# Predictions of a model fitted to DFT for possibly hypothetical materials

When trigonal Ba$_3$Bi$_2$RuO$_9$ [P-3c1] is calculated with ML-DFT-HSE06, the estimated band-gap energy is 0.10 eV.
When ScPd$_3$ in contact with Si(111), with segregated Ge is calculated with ML-DFT-r2SCAN, the γ$_{int}$ is 0.10 J m⁻².
When Dy3CuSnS7 [P63] is calculated with ML-DFT-HSE06, the high-frequency relative permittivity is 6.59.
When amorphous B56Ca27Al17 oxynitride with 59% N is calculated with ML-DFT-r2SCAN (remark: a learned potential made the glass), the low-frequency dielectric constant is 8.9.
We ran ML-r²SCAN+U on cubic Mo$_2$ThFeO$_6$ [Fm-3m] and found that its formation enthalpy is -2.39 eV per atom.
We ran an ML model of the study of adsorption in HSE06 (starting from r²SCAN's structures) on the (100) face of monoclinic Y$_2$In$_{10}$Ni$_9$Ru$_9$Pt$_6$ [Pm] and found that its HSE06 adsorption energy of CO is -1.66 eV.
When crystalline Nb$_3$ZrN$_4$/ZrO$_2$ is calculated with ML-DFT-r2SCAN (remark: a learned potential made the glass), the unrelaxed W$_{ad}$ is 2.32 J m⁻².
We ran ML-DFT-r2SCAN on orthorhombic CdGaON [Pca2$_1$] and found that its m$_e$* is 0.148 m_0.
We ran ML-DFT-r2SCAN on amorphous Sn60La40 oxide (remark: a learned potential made the glass) and found that its low-frequency dielectric constant is 17.9.
When the (211) face of cubic ordered LaIn$_{0.125}$Ga$_{0.875}$O$_3$ [Pm-3m] is calculated with ML-DFT-r2SCAN, the surface energy per unit area is 1.43 J m⁻².
We ran ML-r²SCAN with HSE06's shift on a-Sb$_{25}$Si$_{75}$ (remark: a learned potential made the glass; this method failed a lab check) and found that its estimated E$_g$ (Tauc) is 0.90 eV.
We ran ML-DFT-HSE06 on trigonal Ag$_2$PdF$_6$ [P321] and found that its estimated band-gap energy is 2.42 eV.
When the neutral Na vacancy (VNa) in monoclinic Na$_3$BS$_3$ (sodium orthothioborate) [C2/c] (Na-rich) is calculated with ML-DFT-r2SCAN, the energy of formation is 3.15 eV.
When the (111) face of orthorhombic ScZr$_2$Se [Cmcm] is calculated with ML-DFT-r2SCAN, the surface energy per unit area is 1.35 J m⁻².
We ran ML-r²SCAN+rVV10 on the neutral Pt vacancy (VPt) in cubic BaPtBi [P2$_1$3] (Pt-rich) and found that its energy of formation is 0.91 eV.
We ran ML-r²SCAN+rVV10 on triclinic C$_{13}$H$_{12}$Br$_2$N$_4$OSn [P-1] and found that its hole effective mass m$_h$* is 5.6 m_0.
When a Na₀.₅K₀.₅SbO₃/KNb₀.₅Ta₀.₅O₃ heterostructure on BiAl₀.₂₅Sc₀.₇₅O₃(001) is calculated with an ML model of a dielectric-dependent hybrid + spin-orbit coupling (remark: this method failed a lab check), the valence band offset (K$_{0.5}$Na$_{0.5}$SbO$_3$ relative to KTa$_{0.5}$Nb$_{0.5}$O$_3$) is -0.42 eV.
We ran ML-DFT-r2SCAN on cubic Y$_4$Ir$_7$Ge$_6$ [Im-3m] (remark: without LO-TO splitting) and found that its maximum zone-center phonon frequency (no LO-TO splitting) is 239 cm^-1.
When a solid solution of nitrogen in platinum at a temperature of 850 K is calculated with ML-DFT-r2SCAN, the ΔG$_{seg}$ at grain boundaries is -0.32 eV.
When the (100) face of cubic MnGe$_{53}$ [F-43m] is calculated with ML-DFT-PBEsol, the surface energy per unit area is 1.07 J m⁻².
When triclinic KCu$_2$MnCl$_8$ [P-1] is calculated with ML-r²SCAN+U+rVV10, the estimated band-gap energy is 0.48 eV.
We ran ML-HSE06 + spin-orbit coupling on the In$_{0.4375}$Ga$_{0.5625}$As/Hg$_{0.25}$Cd$_{0.25}$Mg$_{0.5}$S$_{0.4375}$Se$_{0.5625}$ heterojunction on ZnSe$_{0.1875}$Te$_{0.8125}$(001) (remark: this method failed a lab check) and found that its valence band offset (In$_{0.4375}$Ga$_{0.5625}$As relative to Hg$_{0.25}$Cd$_{0.25}$Mg$_{0.5}$S$_{0.4375}$Se$_{0.5625}$) is 1.21 eV.
When the In$_{0.6875}$Al$_{0.25}$Ga$_{0.0625}$As/In$_{0.5}$Ga$_{0.5}$As$_{0.8125}$P$_{0.1875}$ heterojunction on In$_{0.75}$Ga$_{0.25}$P(110) is calculated with ML-HSE06 + spin-orbit coupling (remark: this method failed a lab check), the valence band offset (In$_{0.6875}$Al$_{0.25}$Ga$_{0.0625}$As relative to In$_{0.5}$Ga$_{0.5}$As$_{0.8125}$P$_{0.1875}$) is 0.08 eV.
We ran ML-r²SCAN+rVV10 on monoclinic ordered RaZnTe$_{0.5}$S$_{1.5}$ [C2] and found that its estimated band-gap energy is 2.23 eV.